Properties predicted by machine learning for possibly hypothetical materials.

ML-DFT (r2SCAN) gives a-Si0.61Ta0.27Al0.12O1.081N0.663 (remark: a learned potential made the glass) a ΔE_form of -2.13 eV per atom.
ML-DFT (r2SCAN) gives amorphous 54.4GeO2-43.1SrO-2.6Ta2O5 (mol%) (remark: a learned potential made the glass) a ΔE_form of -2.62 eV per atom.
ML-DFT (r2SCAN) predicts that amorphous Si47La34Ta19 oxide (remark: a learned potential made the glass) has a ΔE_form of -3.22 eV per atom.
ML-DFT (r2SCAN) predicts that amorphous Si48Al42Ta10 oxynitride with 6% N (remark: a learned potential made the glass) has a ΔE_form of -2.85 eV per atom.